formula  symmetry  functional  result
cesium palladium bromide (Cs2PdBr6)  C2/m, No. 12  ML-r²SCAN+SOC  valence-band spin-splitting coefficient α 0.0000 eV Å
Zr3GeAuSe  Pmm2  ML-r²SCAN  Pugh ratio (K/G) 2.26
calcium gallium tin nitride (Ca4GaSnN2)  Amm2, No. 38  ML-r²SCAN  E 91 GPa
TiNb2Si6  C222  ML-r²SCAN  interband part of Im ε(ω) at a photon energy of 1.25 eV 16.0